At the ML-r2SCAN with hybrid band edges level, amorphous Hf0.7Ga0.3O1.85 on Si (remark: a learned potential made the glass; this method failed a lab check) shows an electron barrier of 1.18 eV.

According to ML-r2SCAN with hybrid band edges, a 4H-SiC channel with an a-Ta₀.₉Nb₀.₁O₂.₁₄N₀.₂₄ dielectric (remark: a learned potential made the glass; this method failed a lab check) has an electron barrier of 0.03 eV.

At the ML-r2SCAN with hybrid band edges level, amorphous Zr0.6Si0.4O1.22N0.52 on GaN (remark: a learned potential made the glass; this method failed a lab check) shows an electron barrier of 1.43 eV.

According to ML-r2SCAN with hybrid band edges, a GaAs channel with an a-HfO₁.₇₁N₀.₁₉ dielectric (remark: a learned potential made the glass; this method failed a lab check) has an electron barrier of 1.85 eV.

At the ML-r2SCAN with hybrid band edges level, a Si channel with an a-Ga₀.₇Be₀.₃O₁.₃₅ dielectric (remark: a learned potential made the glass; this method failed a lab check) shows an electron barrier of 0.00 eV.

At the ML-r2SCAN with hybrid band edges level, a Ge₇Sn channel with an a-AlLaO₃ dielectric (remark: a learned potential made the glass; this method failed a lab check) shows an electron barrier of 3.37 eV.

At the ML-r2SCAN with hybrid band edges level, amorphous Ta0.7Lu0.3O2.2 on InP (remark: a learned potential made the glass; this method failed a lab check) shows an electron barrier of 2.13 eV.

According to ML-r2SCAN with hybrid band edges, a WSe₂ monolayer channel with an a-Ga₀.₆Al₀.₄O₁.₅ dielectric (remark: a learned potential made the glass; this method failed a lab check) has an electron barrier of -0.07 eV.

According to ML-r2SCAN with hybrid band edges, a Si channel with an a-Sm₀.₉Ta₀.₁O₁.₆ dielectric (remark: a learned potential made the glass; this method failed a lab check; 4f levels left out) has an electron barrier of 1.61 eV.

At the ML-r2SCAN with hybrid band edges level, a Si channel with an a-Al₀.₈La₀.₂O₀.₉₁N₀.₃₉ dielectric (remark: a learned potential made the glass; this method failed a lab check) shows an electron barrier of 1.39 eV.

According to ML-r2SCAN with hybrid band edges, a Ga₂AsP channel with an a-LaTaO₄ dielectric (remark: a learned potential made the glass; this method failed a lab check) has an electron barrier of 1.42 eV.

According to ML-r2SCAN with hybrid band edges, amorphous B0.6Sc0.4O1.29N0.14 on GaN (remark: a learned potential made the glass; this method failed a lab check) has an electron barrier of 2.99 eV.

At the ML-r2SCAN with hybrid band edges level, a WS₂ monolayer channel with an a-Mg₀.₈Sr₀.₂O dielectric (remark: a learned potential made the glass; this method failed a lab check) shows an electron barrier of 2.97 eV.

At the ML-r2SCAN with hybrid band edges level, amorphous Ta0.8Ti0.2O2.06N0.23 on 4H-SiC (remark: a learned potential made the glass; this method failed a lab check) shows an electron barrier of -0.02 eV.

According to ML-r2SCAN with hybrid band edges, a WS₂ monolayer channel with an a-Si₀.₇Ca₀.₃O₁.₇ dielectric (remark: a learned potential made the glass; this method failed a lab check) has an electron barrier of 2.61 eV.

At the ML-r2SCAN with hybrid band edges level, a GaN channel with an a-Ta₀.₈Nd₀.₂O₂.₃ dielectric (remark: a learned potential made the glass; this method failed a lab check; 4f levels left out) shows an electron barrier of 1.47 eV.